In place of calculations or measurements, all entries below give a machine-learned model's estimate of what the named method would yield. Some random noise has been added.

As for P on a host lattice site at the Ge(111) face beneath a layer of Pd5B2 (remark: an idealized interface), the interface segregation energy (lowest-energy interface site minus semiconductor bulk site) with estimated r2SCAN comes out at -0.7 eV.
Property: segregation energy (dopant energy at the best interface site minus that inside the semiconductor); system: ScPd2Ga on Si(100) with an interstitial C atom at the interface (remark: an idealized interface); estimated r2SCAN value: about -2.05 eV.
Q: What is the estimated r2SCAN segregation energy per dopant atom for Ti on Si(110) with interstitial Mo at the interface (remark: an idealized interface)? A: about -3.88 eV.
Our estimated r2SCAN estimate of the minimum segregation energy (interface minus semiconductor interior, at the most favourable site) for Ge on a host lattice site at the buried interface of La0.8Si0.2O1.6-covered Si(100) (remark: an idealized interface; a learned potential made the glass) is 0.2 eV.
The predicted bulk-to-interface transfer energy (dopant energy at the best interface site minus that in the semiconductor) for interstitial C at the interface of Si(100) with an overlayer of Au3Cu (remark: an idealized interface), using estimated r2SCAN, is -0.8 eV.
Result for the C_i defect in the interfacial region of Zr/Si(111) (remark: an idealized interface), estimated r2SCAN level, segregation energy (negative when the best interface site is more stable than a site inside the semiconductor): -3.70 eV.
Based on estimated r2SCAN, the energy of segregation (dopant at the optimal interface site minus dopant in the semiconductor) for interstitial Ta at the interface of Si(100) with an overlayer of MgIn (remark: an idealized interface) is estimated at about -1.4 eV.
In the case of Mo at an interstitial site at the junction of Pd and Si(111) (remark: an idealized interface), the interfacial segregation energy from estimated r2SCAN is -1.63 eV.
This section concerns one Al atom in an interstitial position at the interface of Si(100) with an overlayer of Al0.6Si0.4O1.7 (remark: an idealized interface; a learned potential made the glass), whose dopant segregation energy (best interface site relative to the semiconductor interior, negative if the interface is preferred) in estimated r2SCAN is -1.2 eV.
If estimated r2SCAN is used for the CrGe/Si(111) heterointerface hosting the Li interstitial (remark: an idealized interface), the resulting interfacial segregation energy is -0.2 eV.
